# Estimates from a network trained on simulations for possibly hypothetical materials (not first-principles results)

Q: What does ML-r2SCAN+rVV10 give for La3SeSb5 (P63/mcm, #193)?
A: The bulk modulus K is 61 GPa.

Q: What does ML-r2SCAN with HSE06 band edges give for Ti5Ge3/α-Ga2O3(0001) (remark: this method failed a lab check)?
A: The electron injection barrier is 0.09 eV.